Values estimated by a neural network for possibly hypothetical materials.

Q: What does an ML model of a dielectric-dependent hybrid+SOC give for Ba0.5Sr0.5TiO3/LaScO3 on Sr0.5Pb0.5ZrO3(001) (remark: this method failed a lab check)?
A: The VBO (first layer relative to the second layer) is 0.50 eV.

Task: estimate the ML model of a dielectric-dependent hybrid+SOC result for the Ag0.5K0.5NbO3/KNbO3 heterojunction (substrate: Ba0.5Pb0.5TiO3(001)) (remark: this method failed a lab check).
Answer: VBO (first layer relative to the second layer) 0.30 eV

Task: estimate the ML model of a dielectric-dependent hybrid+SOC result for the BaZrO3/Pb0.5Ba0.5HfO3 heterojunction (substrate: NdScO3(001)) (remark: this method failed a lab check).
Answer: VBO (first layer relative to the second layer) -0.85 eV

Q: What does an ML model of a dielectric-dependent hybrid+SOC give for the Ag0.5K0.5TaO3/Ba0.5Sr0.5Hf0.25Ti0.75O3 heterojunction (substrate: PbZr0.25Ti0.75O3(001)) (remark: this method failed a lab check)?
A: The VBO (first layer relative to the second layer) is 0.10 eV.

Task: estimate the ML model of a dielectric-dependent hybrid+SOC result for SrZr0.5Hf0.5O3/Sr0.5Ca0.5SnO3 on SrTiO3(001) (remark: this method failed a lab check).
Answer: VBO (first layer relative to the second layer) 0.33 eV

Q: What does an ML model of a dielectric-dependent hybrid+SOC give for K0.5Na0.5TaO3/KSbO3 on SrTiO3(001) (remark: this method failed a lab check)?
A: The VBO (first layer relative to the second layer) is 0.15 eV.

Task: estimate the ML model of a dielectric-dependent hybrid+SOC result for the β-AlGaO3/β-Al1.5In0.25Ga0.25O3 heterojunction (substrate: β-Al1.25Ga0.75O3(010)) (remark: this method failed a lab check).
Answer: VBO (first layer relative to the second layer) 0.19 eV

Task: estimate the ML model of a dielectric-dependent hybrid+SOC result for the KNb0.75Ta0.25O3/K0.5Ag0.5Ta0.75Sb0.25O3 heterojunction (substrate: Ba0.5Sr0.5ZrO3(001)) (remark: this method failed a lab check).
Answer: VBO (first layer relative to the second layer) 0.23 eV

Task: estimate the ML model of a dielectric-dependent hybrid+SOC result for β-AlIn0.25Ga0.75O3/β-AlGaO3 on β-Ga2O3(001) (remark: this method failed a lab check).
Answer: VBO (first layer relative to the second layer) -0.03 eV

Q: What does an ML model of a dielectric-dependent hybrid+SOC give for the β-AlGa0.75In0.25O3/β-Al0.5In0.25Ga1.25O3 heterojunction (substrate: β-Al0.75Ga1.25O3(010)) (remark: this method failed a lab check)?
A: The VBO (first layer relative to the second layer) is -0.19 eV.

Task: estimate the ML model of a dielectric-dependent hybrid+SOC result for the KTaO3/LaY0.25Lu0.75O3 heterojunction (substrate: BiScO3(001)) (remark: this method failed a lab check).
Answer: VBO (first layer relative to the second layer) -0.38 eV

Task: estimate the ML model of a dielectric-dependent hybrid+SOC result for the Na0.5K0.5SbO3/Pb0.5Ca0.5SnO3 heterojunction (substrate: SrTiO3(001)) (remark: this method failed a lab check).
Answer: VBO (first layer relative to the second layer) -1.54 eV

Q: What does an ML model of a dielectric-dependent hybrid+SOC give for the Pb0.5Sr0.5TiO3/LaScO3 heterojunction (substrate: LaScO3(001)) (remark: this method failed a lab check)?
A: The VBO (first layer relative to the second layer) is 0.97 eV.

Task: estimate the ML model of a dielectric-dependent hybrid+SOC result for the KSb0.5Ta0.5O3/K0.5Na0.5Ta0.25Nb0.75O3 heterojunction (substrate: SrZr0.5Hf0.5O3(001)) (remark: this method failed a lab check).
Answer: VBO (first layer relative to the second layer) -0.46 eV

Q: What does an ML model of a dielectric-dependent hybrid+SOC give for the β-Al0.25In0.5Ga1.25O3/β-Al0.75In0.5Ga0.75O3 heterojunction (substrate: β-Al0.25Ga1.75O3(010)) (remark: this method failed a lab check)?
A: The VBO (first layer relative to the second layer) is 0.10 eV.

Task: estimate the ML model of a dielectric-dependent hybrid+SOC result for the KNbO3/Pb0.5Sr0.5ZrO3 heterojunction (substrate: LaScO3(001)) (remark: this method failed a lab check).
Answer: VBO (first layer relative to the second layer) -0.73 eV

Q: What does an ML model of a dielectric-dependent hybrid+SOC give for the SrTiO3/Sr0.5Ba0.5TiO3 heterojunction (substrate: KTaO3(001)) (remark: this method failed a lab check)?
A: The VBO (first layer relative to the second layer) is 0.00 eV.

Q: What does an ML model of a dielectric-dependent hybrid+SOC give for the KTaO3/KNb0.75Ta0.25O3 heterojunction (substrate: CaSnO3(001)) (remark: this method failed a lab check)?
A: The VBO (first layer relative to the second layer) is -0.15 eV.

Q: What does an ML model of a dielectric-dependent hybrid+SOC give for the Y0.5La0.5LuO3/Pb0.5Ba0.5TiO3 heterojunction (substrate: La0.5Bi0.5In0.5Lu0.5O3(001)) (remark: this method failed a lab check)?
A: The VBO (first layer relative to the second layer) is -0.38 eV.

Task: estimate the ML model of a dielectric-dependent hybrid+SOC result for β-In0.25Ga1.75O3/β-Al0.75In0.5Ga0.75O3 on β-Al0.5In0.25Ga1.25O3(−201) (remark: this method failed a lab check).
Answer: VBO (first layer relative to the second layer) -0.15 eV

Q: What does an ML model of a dielectric-dependent hybrid+SOC give for the PbSnO3/KNbO3 heterojunction (substrate: NdScO3(001)) (remark: this method failed a lab check)?
A: The VBO (first layer relative to the second layer) is 0.37 eV.

Q: What does an ML model of a dielectric-dependent hybrid+SOC give for the β-Ga1.25Al0.75O3/β-Al0.75In0.5Ga0.75O3 heterojunction (substrate: β-Al0.75In0.5Ga0.75O3(010)) (remark: this method failed a lab check)?
A: The VBO (first layer relative to the second layer) is 0.04 eV.

Task: estimate the ML model of a dielectric-dependent hybrid+SOC result for the Ca0.5Ba0.5HfO3/NaNbO3 heterojunction (substrate: LSAT(001)) (remark: this method failed a lab check).
Answer: VBO (first layer relative to the second layer) -0.07 eV

Task: estimate the ML model of a dielectric-dependent hybrid+SOC result for the β-Ga1.5In0.5O3/β-Al0.25In0.5Ga1.25O3 heterojunction (substrate: β-Al0.5Ga1.5O3(001)) (remark: this method failed a lab check).
Answer: VBO (first layer relative to the second layer) -0.07 eV

Task: estimate the ML model of a dielectric-dependent hybrid+SOC result for the Bi0.5La0.5YO3/LaInO3 heterojunction (substrate: PbSnO3(001)) (remark: this method failed a lab check).
Answer: VBO (first layer relative to the second layer) 0.73 eV

Q: What does an ML model of a dielectric-dependent hybrid+SOC give for AgNbO3/La0.5Y0.5Sc0.5Lu0.5O3 on Ba0.5Pb0.5TiO3(001) (remark: this method failed a lab check)?
A: The VBO (first layer relative to the second layer) is 0.47 eV.

Task: estimate the ML model of a dielectric-dependent hybrid+SOC result for the SrSn0.75Hf0.25O3/PbTi0.75Zr0.25O3 heterojunction (substrate: Ba0.5Sr0.5Zr0.75Hf0.25O3(001)) (remark: this method failed a lab check).
Answer: VBO (first layer relative to the second layer) -1.44 eV

Q: What does an ML model of a dielectric-dependent hybrid+SOC give for the β-In0.5Al0.5GaO3/β-Ga1.75Al0.25O3 heterojunction (substrate: β-In0.5Ga1.5O3(001)) (remark: this method failed a lab check)?
A: The VBO (first layer relative to the second layer) is 0.11 eV.

Q: What does an ML model of a dielectric-dependent hybrid+SOC give for La0.5Y0.5InO3/PbZr0.75Sn0.25O3 on SrZr0.75Ti0.25O3(001) (remark: this method failed a lab check)?
A: The VBO (first layer relative to the second layer) is -0.56 eV.

Q: What does an ML model of a dielectric-dependent hybrid+SOC give for PbSnO3/Ba0.5Ca0.5Zr0.25Hf0.75O3 on La0.5Bi0.5AlO3(001) (remark: this method failed a lab check)?
A: The VBO (first layer relative to the second layer) is 0.94 eV.

Task: estimate the ML model of a dielectric-dependent hybrid+SOC result for the PbTiO3/CaTi0.75Hf0.25O3 heterojunction (substrate: Ba0.5Pb0.5TiO3(001)) (remark: this method failed a lab check).
Answer: VBO (first layer relative to the second layer) 1.23 eV

Q: What does an ML model of a dielectric-dependent hybrid+SOC give for the Pb0.5Ba0.5ZrO3/PbSnO3 heterojunction (substrate: BaSnO3(001)) (remark: this method failed a lab check)?
A: The VBO (first layer relative to the second layer) is 0.10 eV.